# Learned estimates of DFT results for known or invented materials (not simulated directly)

Formula & Theory & Remark & Hole barrier from the first layer into the second [eV] \\
\hline
interface of β-(Al$_{x}$In$_{1-x}$)$_{2}$O$_{3}$ (x = 0.75) with β-Al$_{x}$In$_{1-x}$GaO$_{3}$ (x = 0.75), coherently strained to (−201)-oriented β-Al$_{0.25}$Ga$_{1.75}$O$_{3}$ & an ML model of a dielectric-dependent hybrid+SOC & this method failed a lab check & -0.1 \\